Output of a DFT surrogate for possibly hypothetical materials:

Calculations on Sr2Rh4ZnSb3 in P-4m2, #115 with ML-DFT (r2SCAN) yield a reflectance at a wavelength of 450 nm of 47.9 %. Calculations on AcSc2Pd4Ga2 in C2/m, #12 with ML-DFT (r2SCAN) yield a reflectance at a wavelength of 450 nm of 41.1 %. With ML-r2SCAN+rVV10, we obtain for Sr2AcLa4YO2 in P4/mmm, #123 a reflectance at a wavelength of 450 nm of 55.1 %. With ML-DFT (r2SCAN), we obtain for SrPd6Ge6 in Ibam, #72 a reflectance at a wavelength of 450 nm of 52.6 %.